# Values estimated by a neural network (not simulated directly)

We ran ML-r2SCAN+rVV10 on Tl3RbK3CsTe4 in Cm and found that its formation energy from the elements is -0.89 eV per atom.
When a fcc Co (100)/SiO2 (001) (P41212) junction is calculated with ML-r2SCAN+rVV10 (remark: this method failed a lab check), the work of separation is 1.97 J m-2.
We ran ML-RPBE on an In2Au7Sr2(31-1) slab in C2/m and found that its RPBE-calculated chlorine adsorption energy ΔE_Cl* is -1.46 eV.
When TaCr3S8 in R-3m is calculated with ML-r2SCAN, the ħω_p is 1.75 eV.